At the ML-DFT (r2SCAN) level, Hf8Sc2Ru in C2/m, no. 12 shows a ρλ product along the best axis of 16 ×10⁻¹⁶ Ω m².